ordered Ag$_{4}$ZrTe$_{0.125}$S$_{3.875}$ [Cm, no. 8] by ML-HSEsol => E$_{f}$ -0.68 eV per atom
Ba$_{3}$CaB$_{2}$Cu$_{6}$O$_{13}$ [Cm, no. 8] by ML-r2SCAN+U => E$_{f}$ -1.99 eV per atom
Rh$_{3}$S$_{4}$ [R$\bar{3}$m, no. 166] by ML-DFT-PBEsol => E$_{f}$ -0.51 eV per atom
Sr2CdAlN3 [P-1] by ML-DFT-r2SCAN => E$_{f}$ -0.81 eV per atom